ML-r²SCAN predicts that TbScRh$_4$ (Cmcm, No. 63) has an absorption cross section per particle volume (C$_{abs}$/V) for a small sphere immersed in water, 400 to 700 nm of 13.0 μm²/μm³.
ML-r2SCAN+rVV10 predicts that Sr$_3$Pd$_2$Zn$_3$ (Cmcm, No. 63) has an imaginary part of the interband dielectric function at 1.5 eV of 17.8.
ML-r²SCAN gives Ba$_8$HfAs$_2$Pd$_2$Pt$_6$ (C2/m, No. 12) a minimum plasma energy ħω_p of 1.01 eV.
ML-PBEsol+U gives Sr2Cu3O4Cl2 (I4/mmm) a maximum polar LO phonon wavenumber of 631 cm^-1.
ML-r²SCAN predicts that La3Ir4Ni4 (I-43m) has an rms Fermi velocity ⟨v_F²⟩^(1/2) of 2.54 ×10⁵ m/s.
ML-r²SCAN gives Fe3CoN (Pm-3m) an imaginary part of the interband dielectric function at 3 eV of 14.6.
ML-r2SCAN+rVV10 predicts that SbAsP (Cm, No. 8) has a longitudinal acoustic velocity of 3.42 km s⁻¹.
ML-r2SCAN+rVV10 and r2SCAN gives ZnGa$_2$Te$_3$Se (P1, No. 1) a maximum piezoelectric energy-harvesting figure of merit (FOM) of 0.05 GPa.
ML-r²SCAN gives Yb$_2$Cr$_2$C$_3$ (C2/m, No. 12) a magnetic energy difference ΔE = E$_{other}$ − E$_{FM}$ (lowest-energy other order) of -6 meV per magnetic atom.
ML-r2SCAN+rVV10 gives Zn$_3$SeS$_2$ (I$\bar{4}$m2, No. 119) (absolute temperature 300 K) a median speed of heat-carrying phonons of 2.64 km s⁻¹.
ML-r2SCAN+rVV10 gives HgNiSe$_2$ (P2$_1$/c, No. 14) a volume per atom of 21.6 Å³/atom.
ML-HSE06 + spin-orbit coupling gives the CdS/In$_{0.25}$Al$_{0.375}$Ga$_{0.375}$As$_{0.1875}$Sb$_{0.8125}$ heterojunction (substrate: CdSe(110)) an estimated energy gap of In$_{0.25}$Al$_{0.375}$Ga$_{0.375}$As$_{0.1875}$Sb$_{0.8125}$ of 0.87 eV.
ML-r2SCAN+rVV10 gives MnBRh2 (P-4m2) a magnetic energy difference ΔE = E$_{other}$ − E$_{FM}$ (lowest-energy other order) of -39 meV per magnetic atom.
ML-r²SCAN gives Pd$_4$P (Imma, No. 74) an imaginary part of the interband dielectric function at 0.75 eV of 49.6.
ML-r²SCAN predicts that FeNi$_3$Si$_2$ (Pmc2$_1$, No. 26) has a lowest volume plasmon energy E$_p$ of 21.0 eV.
ML-r²SCAN gives Zn$_4$GaAl$_4$ (I4/mmm, No. 139) an intensity reflection coefficient at 550 nm of 84.3 %.